Estimates from a network trained on simulations for possibly hypothetical materials (not calculations).

Within ML-r2SCAN+rVV10, SiOF$_2$ (space group #52) is found to have a hole mass of 8 m_0.
The (001) surface of FeAu4 (space group I4/mmm) was studied in ML-r2SCAN+D4, where its work function φ equals 5.0 eV.
SmTa$_{29}$InBC$_{28}$ (space group #160) was studied in ML-r2SCAN, where its bulk elastic modulus equals 308 GPa.
Li$_2$PtI$_6$ (space group #148) was studied in ML-r2SCAN+rVV10, where its hole mass equals 1.5 m_0.
glassy Ti$_{0.8}$Al$_{0.2}$O$_{1.9}$ was studied in ML-r2SCAN+rVV10 (remark: a learned potential made the glass), where its density equals 3.8 g/cm^3.
Within ML-r2SCAN, Pt$_2$Ga (space group #62) is found to have a shear elastic modulus of 51 GPa.
P63/mmc InSe(0001) on Pnma Sr2Sn(100) was studied in ML-r2SCAN+rVV10 with HSE06 band edges, where its ΔE$_v$ (InSe relative to Sr$_2$Sn) equals -1.3 eV.
Within an ML model of the study of adsorption in HSE06+D4 (starting from r2SCAN's structures), the (110) surface of Bi$_2$(SO$_3$)$_2$(SO$_4$) (space group #15) is found to have a H$_2$O adsorption energy (HSE06+D4) of -0.9 eV.
the junction between InAsSb (Sb fraction 0.0625) and MgSTe (Te fraction 0.5), pseudomorphic on InP(001) was studied in ML-HSE06 with spin–orbit coupling (remark: this method failed a lab check), where its ΔE$_v$ (InAs$_{0.9375}$Sb$_{0.0625}$ relative to MgS$_{0.5}$Te$_{0.5}$) equals 1.1 eV.
Within ML-r2SCAN+rVV10, amorphous Sb35Si65 (remark: a learned potential made the glass) is found to have an E$_{form}$ of 0.2 eV per atom.
Within ML-r2SCAN+rVV10, the Li$_4$CaAs$_2$ (0001) surface (space group #166) is found to have an ionization potential (IP) of 3.2 eV.
Within ML-r2SCAN+rVV10, Sr$_3$SnO (space group #62) (remark: without LO-TO splitting) is found to have a highest-frequency Γ mode without LO–TO splitting of 344 cm-1.
BiOCl monolayer/V(110) was studied in ML-r2SCAN+rVV10, where its work per unit area to rigidly separate the interface equals 2.6 J m⁻².
ordered Nb$_3$Ga$_{0.5}$Al$_{0.5}$ (space group #200) was studied in ML-r2SCAN, where its estimated band gap equals 0.0 eV.
Ge vacancy hopping in TmNiGe (space group #62) (path: the easiest) was studied in ML-r2SCAN on a learned potential's paths, where its E$_{mig}$ equals 1.8 eV.
Zr on La's site in La3GaO6 (space group Cmc21) was studied in ML-r2SCAN with HSE06 band edges (remark: further charges may be stable), where its (+/0) donor level above the valence band equals 4.7 eV.
Within an ML model of the study of a defect (r2SCAN, against HSE06's band edges), P in an interstitial position in Mg$_2$AsN$_3$ (space group #36) (remark: further charges may be stable) is found to have a ΔE$_f$ of the defect at midgap under optimal growth conditions for its formation of 6.9 eV.
Within ML-r2SCAN, MgB$_2$O(OH)$_6$ (space group #86) is found to have a bulk elastic modulus of 66 GPa.
ordered AsGa$_{0.5}$Al$_{0.5}$Te$_2$ (space group #31) was studied in ML-r2SCAN+rVV10, where its bulk elastic modulus equals 25 GPa.
Within ML-r2SCAN+U, Ca$_2$Gd$_2$MnMo$_2$O$_{10}$ (space group #1) (at T = 300 K) is found to have a lattice thermal conductivity without isotope scattering of 4 W/mK.
MoS$_2$ monolayer/Ta(111) was studied in ML-r2SCAN+rVV10, where its work per unit area to rigidly separate the interface equals 2.3 J m⁻².
Within ML-r2SCAN, Nb$_4$AlC$_2$P (space group #187) is found to have a ΔH$_f$ of -0.7 eV per atom.
GdYGa$_2$Se$_2$S$_2$ (space group #166) (at T = 300 K) was studied in ML-r2SCAN+rVV10, where its lattice thermal conductivity without isotope scattering equals 2.1 W/mK.
Pt$_5$GaSi (space group #123) was studied in ML-r2SCAN, where its bulk elastic modulus equals 234 GPa.